Surrogate-model predictions

Pm-3m YbIn(100) on I4/mmm ZrH2(101)
functional: estimated r²SCAN+rVV10
work of separation W<sub>sep</sub>: 1.77 J m-2

AlAs(100) covered by BiInO<sub>3</sub>(110)
functional: estimated r²SCAN+rVV10
work of separation W<sub>sep</sub>: 2.36 J m-2

Dy(10-10) covered by CoB(001)
functional: estimated r²SCAN+rVV10
work of separation W<sub>sep</sub>: 3.82 J m-2

Fd-3m MgCu2(100) on Im-3m Ta(100)
functional: estimated r²SCAN+rVV10
work of separation W<sub>sep</sub>: 3.46 J m-2

Mg<sub>3</sub>Sb<sub>2</sub>(0001) covered by Pt(111)
functional: estimated r²SCAN+rVV10
remark: this method failed a lab check: work of separation
work of separation W<sub>sep</sub>: 2.46 J m-2

V<sub>2</sub>MoO<sub>8</sub>(010) covered by cubic CdS(110)
functional: estimated r²SCAN+rVV10
work of separation W<sub>sep</sub>: 0.69 J m-2

VN(100) covered by TaB<sub>2</sub>(0001)
functional: estimated r²SCAN+rVV10
work of separation W<sub>sep</sub>: 3.41 J m-2

BaZrO<sub>3</sub>(100) covered by LaOF(001)
functional: estimated r²SCAN+rVV10
work of separation W<sub>sep</sub>: 1.72 J m-2

Pd<sub>7</sub>Se<sub>4</sub>(110) covered by YGa<sub>2</sub>(10-11)
functional: estimated r²SCAN+rVV10
work of separation W<sub>sep</sub>: 2.55 J m-2

Zr<sub>3</sub>O(0001) covered by WN(10-12)
functional: estimated r²SCAN+rVV10
work of separation W<sub>sep</sub>: 4.52 J m-2

trigonal La<sub>2</sub>O<sub>3</sub>(0001) covered by V<sub>6</sub>C<sub>5</sub>(0001)
functional: estimated r²SCAN+rVV10
remark: this method failed a lab check: work of separation
work of separation W<sub>sep</sub>: 1.76 J m-2

Fe(110) covered by Sn(100)
functional: estimated r²SCAN+rVV10
work of separation W<sub>sep</sub>: 2.88 J m-2

Fm-3m Ag(111) on R-3m B6As(0001)
functional: estimated r²SCAN+rVV10
remark: this method failed a lab check: work of separation
work of separation W<sub>sep</sub>: 2.22 J m-2

LaCrO3 (001)/ZnSnO3 (11-20) interface
functional: estimated r²SCAN+rVV10
work of separation W<sub>sep</sub>: 3 J m-2

RbTbSe<sub>2</sub>(10-14) covered by LaMg(100)
functional: estimated r²SCAN+rVV10
remark: this method failed a lab check: work of separation
work of separation W<sub>sep</sub>: 0.99 J m-2

MgCl<sub>2</sub>(0001) covered by ε-GaSe(0001)
functional: estimated r²SCAN+rVV10
work of separation W<sub>sep</sub>: 0.23 J m-2

Im-3m V(110) on P-3m1 CaMg2N2(10-11)
functional: estimated r²SCAN+rVV10
remark: this method failed a lab check: work of separation
work of separation W<sub>sep</sub>: 1.66 J m-2

TiO<sub>2</sub>(101) [P4<sub>2</sub>/mnm] covered by CrBr<sub>3</sub>(0001)
functional: estimated r²SCAN+rVV10
work of separation W<sub>sep</sub>: 0.25 J m-2

Mo(110) covered by Nb<sub>3</sub>Si<sub>2</sub>(100)
functional: estimated r²SCAN+rVV10
work of separation W<sub>sep</sub>: 4.31 J m-2

CdZnTe<sub>2</sub>(112) [zincblende (110)] covered by MnO<sub>2</sub>(110)
functional: estimated r²SCAN+rVV10
work of separation W<sub>sep</sub>: 1.05 J m-2

Pd(001) on top of GaN(10−10)
functional: estimated r²SCAN+rVV10
remark: this method failed its lab check
work of separation W<sub>sep</sub>: 2.6 J m-2

Bi<sub>2</sub>SiO<sub>5</sub>(110) covered by SiGe(110)
functional: estimated r²SCAN+rVV10
work of separation W<sub>sep</sub>: 1.48 J m-2

NaI(100) covered by TaC(100)
functional: estimated r²SCAN+rVV10
remark: this method failed a lab check: work of separation
work of separation W<sub>sep</sub>: 0.45 J m-2

Ir(001) on top of Sr-terminated SrMoO<sub>3</sub>(001)
functional: estimated r²SCAN+rVV10
remark: this method has passed no lab check, and failed one on pairs that react
work of separation W<sub>sep</sub>: 1.83 J m-2

Fm-3m Rh(110) on I-4 ZnGa2Se4(001)
functional: estimated r²SCAN+rVV10
remark: this method failed a lab check: work of separation
work of separation W<sub>sep</sub>: 2.97 J m-2

α-W(100) covered by RuO<sub>2</sub>(101)
functional: estimated r²SCAN+rVV10
work of separation W<sub>sep</sub>: 4.94 J m-2

CdO(100) covered by RhF<sub>3</sub>(10-14)
functional: estimated r²SCAN+rVV10
work of separation W<sub>sep</sub>: 1.4 J m-2

MgSc<sub>2</sub>S<sub>4</sub>(110) covered by YIr<sub>2</sub>(110)
functional: estimated r²SCAN+rVV10
remark: this method failed a lab check: work of separation
work of separation W<sub>sep</sub>: 2.18 J m-2

As(0001) covered by HgPo(100)
functional: estimated r²SCAN+rVV10
work of separation W<sub>sep</sub>: 0.49 J m-2

Ni(001) on VC(110) (rock salt structure)
functional: estimated r²SCAN+rVV10
remark: this method has passed no lab check, and failed one on pairs that react
work of separation W<sub>sep</sub>: 4.82 J m-2

I4/mcm Nb5Ge3(110) on Fd-3m C(110)
functional: estimated r²SCAN+rVV10
remark: this method failed a lab check: work of separation
work of separation W<sub>sep</sub>: 5.23 J m-2

CaSO<sub>4</sub>(010) covered by PbS(100)
functional: estimated r²SCAN+rVV10
work of separation W<sub>sep</sub>: 0.25 J m-2